Surrogate-model predictions

wurtzite GaN, substitutional C on the N sublattice next to a N_i interstitial by ML-HSE06 (remark: shallow levels aren't counted) => location of ε(0/-1) above the valence band edge 2.98 eV
HfO2, Fe_int^0, monoclinic by ML-predicted r2SCAN => migration barrier 2.28 eV